These calculated values have been blurred a little, so none is exact

Within approximate r2SCAN, Sn(Ga) diffusing via V(Ga), q = -2 in wurtzite GaN is found to have an activation energy for migration (within the (0 0 1) plane) of 2.07 eV.

Within approximate r2SCAN, Ti(Co) diffusing via V(Co) in CoSi2 (Fm-3m) (fluorite-type) is found to have a migration barrier (in all three dimensions) of 3.7 eV.

Within approximate r2SCAN, interstitial Hf with charge +1 in C (Fd-3m) (diamond-cubic, unpaired electrons: 1) (remark: In r2SCAN a form with the displaced host atom further from the guest, or the host further rearranged, lies up to 1.2 eV below the lowest compact form) is found to have a migration enthalpy (in all three dimensions) of 2.54 eV.

Vacancy-mediated As_P (V_P partner) in charge state +1 in GaP (zinc-blende) was studied in approximate r2SCAN, where its hopping barrier for long-range diffusion (in all three dimensions) equals 2.52 eV.

Vacancy-mediated W_Ni (V_Ni partner) in NiSi (Pnma) (orthorhombic) was studied in approximate r2SCAN, where its migration barrier (along [0 1 0]) equals 2.07 eV.

Ge_Ga–V_Ga pair in the -2 charge state in Ga2O3 (C2/m) (β-phase) was studied in approximate r2SCAN, where its hopping barrier for long-range diffusion (along [0 1 0]) equals 3.13 eV.

Within approximate r2SCAN, Pt(i) with charge 0 in SnO (tetragonal) is found to have a migration enthalpy (within the (0 0 1) plane) of 0.32 eV.

H atom at an interstitial site [+1] in Sc2O3 (Ia-3) (bixbyite) was studied in approximate HSE06, where its migration barrier (in all three dimensions) equals 0.86 eV.